ML-r²SCAN+rVV10 gives the RhBr3 bilayer (remark: this method failed a lab check) a work of separation of 0.227 J/m^2.
ML-r²SCAN+rVV10 predicts that the SnSe3 bilayer (remark: this method failed a lab check) has a work of separation of 0.295 J/m^2.
ML-r²SCAN+rVV10 predicts that the CrCu2S4 bilayer (remark: this method failed a lab check) has a work of separation of 0.321 J/m^2.
ML-r²SCAN+rVV10 predicts that the SrHfBr6 bilayer (remark: this method failed a lab check) has a work of separation of 0.222 J/m^2.